Approximate values from a learned model for possibly hypothetical materials

Gd3GaO (#12) was studied in ML-r²SCAN+rVV10, where its bulk modulus equals 73 GPa.

non-crystalline strontium titanium niobium oxide (Sr0.7Ti0.21Nb0.09O1.345) was studied in ML-r²SCAN+rVV10 (remark: a learned potential made the glass), where its Young's modulus equals 61 GPa.

Na2PdC2(11-20) (#164) (from the bulk band edges) was studied in ML-r²SCAN, where its ionization potential equals 4.13 eV.

non-crystalline Si-Ti-O (cation ratio Si:Ti = 69:31) was studied in ML-r²SCAN (remark: a learned potential made the glass), where its estimated gap with tail states equals 3.50 eV.

Within ML-r²SCAN+rVV10, non-crystalline titanium niobium tungsten oxide (Ti0.49Nb0.37W0.14O2.325) (remark: a learned potential made the glass) is found to have a formation energy of -2.94 eV/atom.

BiAuS2 (#166) was studied in ML-HSE, where its estimated band gap equals 1.56 eV.

ML Bi2Te3/Ta2Se was studied in ML-r²SCAN+rVV10, where its unrelaxed work of separation equals 0.30 J/m².

Hf2W3TaN6 (#12) was studied in ML-r²SCAN, where its energy of formation equals -0.95 eV per atom.